Estimated by a model fitted to DFT

Task: estimate the ML-predicted HSE06 result for the first-neighbour pair formed by La at a site normally held by Zr and a vacancy on the Hf sublattice in Hf0.5Zr0.5O2 in hafnia's polar orthorhombic form, with Hf and Zr in alternate (001) planes.
Answer: charge-neutral pair binding energy 1.36 eV

Task: estimate the surrogate HSE06 result for F-site S with an adjacent F vacancy in the -2 charge state in CaF2 (Fm-3m) (fluorite-type).
Answer: migration enthalpy 2.92 eV

Q: What does ML-predicted HSE06 give for interstitial Li directly beside an interstitial Ni atom in periclase (MgO)?
A: The association energy for Li_i(+1) + Ni_i(+3) → Li_i–Ni_i(+4) is -1.17 eV.

Q: What does ML-predicted HSE06 give for a complex of the Sb_C substitutional defect and Zn substituting for Si at nearest-neighbour separation in 4H-SiC (P63mc)?
A: The binding energy of the pair in charge state +2 is 1.83 eV.

Task: estimate the ML-HSE06 result for interstitial Ru atoms, q = +4 in InGaAs2 (P-4m2) (ordered zinc-blende).
Answer: migration barrier 1.46 eV

Q: What does estimated HSE06 give for a complex of Si at an O site and Sr on the Hf site in baddeleyite-type HfO2?
A: The binding energy with the Fermi level at the host's own trapped hole's level is 0.62 eV.

Task: estimate the estimated HSE06 result for substitutional N on the O sublattice beside C in place of one Sc atom in bixbyite Sc2O3.
Answer: association energy for C_Sc(+1) + N_O(+4) → C_Sc–N_O(+5) 1.61 eV

Task: estimate the surrogate HSE06 result for W atom at an interstitial site in the +3 charge state in Y3Al5O12 (Ia-3d) (garnet).
Answer: diffusion barrier 1.51 eV

Task: estimate the surrogate HSE06 result for the C_O-P_O pair in ceria (CeO2) (Fm-3m).
Answer: binding energy in the neutral charge state 2.29 eV

Task: estimate the estimated HSE06 result for the +3 state of the interstitial Lu atom in cubic BN.
Answer: migration barrier 2.62 eV

Task: estimate the surrogate r2SCAN result for the S_O–V_O complex carrying total charge +2 in rutile GeO2.
Answer: migration barrier 2.58 eV

Task: estimate the estimated r2SCAN result for Ge in interstitial configuration with charge +2 in SnO (P4/nmm) (tetragonal).
Answer: activation energy for migration 0.96 eV